These calculated values have been blurred a little, so none is exact.

Going by approximate HSE06, the complex binding energy (energy cost of separating the pair) for neutral pair from neutral constituents for the Al<sub>Sc</sub>–Al<sub>Sc</sub> complex in bixbyite scandium oxide should be -0.6 eV.
Approximate r2SCAN | the Sc<sub>Mg</sub>–V<sub>Mg</sub> complex in rock-salt magnesium oxide | complex binding energy (energy cost of separating the pair) for Sc<sub>Mg</sub>[+] + V<sub>Mg</sub>[-] -> (Sc<sub>Mg</sub>–V<sub>Mg</sub>)[0] | about 0.8 eV
Result for the SnO/WSTe vdW heterojunction (remark: this method failed a lab check: barrier for holes), approximate r2SCAN+rVV10 with HSE06 band edges level, ΔE<sub>v</sub> (bottom layer relative to the top layer): 1.6 eV.
What does approximate r2SCAN give for the 3D migration energy E<sub>m</sub> (upper bound) of phosphorus diffusing interstitially in HfO<sub>2</sub> (hafnium oxide) (P2<sub>1</sub>/c, monoclinic, net charge +5)? about 3.0 eV.
We report the approximate r2SCAN (VASP, relaxed) electron barrier height shift for an amorphous Ti<sub>0.50</sub>(Si,Ge)0.50 contact to Si<sub>0.5</sub>Ge<sub>0.5</sub> with Se substituting for Si in the film (site 4 of sample 14, neighbours: 4 Ti, 2 Ge) as about 0.19 eV.
As for the P<sub>Si</sub>–N<sub>i</sub> complex in 4H-silicon carbide (remark: N_i can rearrange into a lower defect), the complex binding energy (energy cost of separating the pair) for Fermi level at the valence band maximum with approximate HSE06 comes out at -0.02 eV.
We report the approximate HSE06 complex binding energy (energy cost of separating the pair) for Fermi level at the conduction band minimum for a vacancy of Hf next to a vacancy of O in monoclinic HfO2 (P21/c) (remark: v_Hf–v_O(-4) may not be converged; v_Hf(-4) may not be converged) as 0.05 eV.
The table lists the approximate HSE06 metastable (5+/4+) CTL below the CBM for the C<sub>O</sub>–Mg<sub>In</sub> complex in bixbyite indium oxide (remark: C_O–Mg_In(+5) may not be converged) as about 0.14 eV.
We consider MgSe/ZnCdTe (Zn content 93.75%) (substrate: Hg<sub>0.125</sub>Mg<sub>0.875</sub>Se(001)), for which the approximate HSE06+SOC ΔE<sub>c</sub> (second layer relative to the first layer) is about 0.28 eV.
For the Ga-for-Ge substitution at plane 5, site 3 (1 Ge + 3 Si coordination) in a-Ti<sub>0.33</sub>(Si,Ge)0.67-on-Si<sub>0.5</sub>Ge<sub>0.5</sub> contact sample 4, the energy change on segregation from the bulk at the approximate HSE06+SOC level of theory is -0.5 eV.
In the approximate r2SCAN description of an interfacial C_Ge or C_Si defect in the Si<sub>0.75</sub>Ge<sub>0.25</sub>/Si(110) heterostructure (1.19×10¹⁴ atoms/cm²) (remark: the alloy is an ordered stand-in), the change in the band discontinuities (Si<sub>0.75</sub>Ge<sub>0.25</sub> minus silicon) is -0.02 eV.
For the Pd(S) alloy at 700 K, we find the approximate r2SCAN grain boundary segregation free energy to be about -1.3 eV.
The approximate r2SCAN+rVV10 with HSE06 band edges prediction for the n-type barrier height of HfH<sub>2</sub>(112)/GeAsSe(001) (remark: this method failed a lab check: a barrier's change between two metals on one substrate) is 0.7 eV.
Density functional theory with approximate PBE0 puts the complex binding energy (energy cost of separating the pair) for Ca<sub>Zr</sub>[2-] + Cl<sub>O</sub>[0] -> (Ca<sub>Zr</sub>–Cl<sub>O</sub>)[2-] for Ca on Zr's site next to Cl on O's site in monoclinic ZrO2 (P21/c) at about 1.0 eV.
For the complex binding energy (energy cost of separating the pair) for neutral pair from neutral constituents for Si on Al's site next to Si on Al's site in wurtzite AlN (P63mc), the approximate HSE06 value is 1.25 eV.
Evaluating the ΔE<sub>c</sub> (film relative to the substrate) for hexagonal CdSe(10-10) grown on BaMg<sub>2</sub>Sb<sub>2</sub>(0001) with approximate r2SCAN+rVV10 with HSE06 band edges gives about -0.21 eV.
